Surrogate-model predictions

1. α-aluminium oxide [No. 167], sulfur-scandium pair (SO–ScAl): estimated HSE06 hybrid DFT (remark: shallow levels aren't counted) transition level above valence band (0/-2) 7.67 eV
2. m-hafnium dioxide, sodium-strontium pair (NaHf–SrHf): estimated HSE06 hybrid DFT (remark: shallow levels aren't counted) transition level above valence band (-1/-3) 1.6 eV
3. monoclinic zirconium oxide, barium-gallium pair (BaZr–GaZr): surrogate HSE06 hybrid DFT (remark: shallow levels aren't counted) transition level above valence band (0/-1) 0.84 eV
4. 4H-SiC [P63mc], vacancy of Si next to interstitial Cu: ML-HSE06 hybrid DFT (remark: shallow levels aren't counted) transition level above valence band (+1/0) 0.24 eV